Formula, Space group, System, Theory, Remark, Result
crystalline Ta3Ni on amorphous HfSiO4, -, -, ML-DFT-r2SCAN, a learned potential made the glass, unrelaxed work of separation 2.5 J/m²
Ca6ZrO8(111) surface, Fm-3m, from the bulk band edges, ML-DFT-r2SCAN, -, ionization potential 3.8 eV
Pd5Si3, Pbam, -, ML-DFT-r2SCAN, -, predicted band gap 0.0 eV
ScSi4Ni6Ag, P6/mmm, -, ML-DFT-PBEsol, -, predicted band gap 0.0 eV
amorphous Sc0.9La0.1O0.91N0.39–Si interface, -, -, ML-r2SCAN with hybrid band edges, a learned potential made the glass; this method failed a lab check, electron barrier 1.2 eV
Ca2TiO4, I4/mmm, (112) surface, ML-DFT-r2SCAN, -, ionization potential 5.7 eV
CsLiHfTeSe2, Cmcm, -, ML-r2SCAN+rVV10, -, bulk modulus 31 GPa
"PbHfO3/KTaO3 heterostructure, pseudomorphic on Ba0.5Sr0.5ZrO3(001)", -, -, an ML model of a dielectric-dependent hybrid with spin–orbit coupling, this method failed a lab check, electron barrier from the first layer into the second -0.4 eV
Hf5GaBi3, P63/mcm, -, ML-DFT-r2SCAN, -, shear modulus 60 GPa
Ag2MnSnS4, I-4, -, ML-DFT-r2SCAN, -, predicted band gap 1.0 eV
amorphous SiO2–Pb3Au interface, -, -, ML-DFT-r2SCAN, a learned potential made the glass; this method failed a lab check, effective work function 3.9 eV
amorphous Bi69S31 oxynitride with 33% N, -, -, ML-DFT-r2SCAN, a learned potential made the glass, static dielectric constant 25